orthorhombic Nb2TaLi (Cmmm) / ML-r2SCAN / ħω_p 5.43 eV
Na2CaTe2 (R-3m), (0001) surface / ML-r2SCAN / specific surface energy 0.26 J/m2
cubic GaSb (110)/tetragonal MgSiAs2 (100) stack / ML-r²SCAN+rVV10 with HSE06 band edges / band offset VBM(GaSb) − VBM(MgSiAs2) 0.75 eV
trigonal MnZn3S4 (P3m1), (11-20) surface / ML-r²SCAN+rVV10 / ionization potential 6.07 eV
hexagonal Mo2P3 (P6_3/mmc), neutral phosphorus vacancy (V_P), phosphorus-rich environment / ML-r2SCAN / E_f 2.13 eV
trigonal ordered W0.5Mo0.5Te1.5Se0.5 (P3m1), tellurium antisite on the selenium site (Te_Se) / ML-DD-RSH-CAM (remark: further charges may be stable) / transition level ε(+/0) measured from the VBM 0.01 eV
trigonal Fe2SrO6 (P-31m) / ML-r2SCAN / enthalpy of formation -1.75 eV per atom
tetragonal C6H5F (I-4) / ML-r²SCAN+rVV10 / compression modulus 11.6 GPa
AlSb/GaP1−xSbx (x = 0.9375) interface on a (001) InP substrate / ML-HSE06+SOC (remark: this method failed a lab check) / band offset CBM(GaP0.0625Sb0.9375) − CBM(AlSb) 0.04 eV
hexagonal Hg15AlBa4As16 (P-6m2) / ML-r²SCAN, quasi-harmonic to first order / r²SCAN orientation-averaged coefficient of linear thermal expansion at 300 K 15.0 ×10⁻⁶ K⁻¹
tetragonal PdCuS2 (P4_2/mmc) / ML-r²SCAN+rVV10 / estimated energy band gap 0.00 eV
trigonal InTeO4 (P3) / ML-r²SCAN+rVV10 / estimated energy band gap 1.89 eV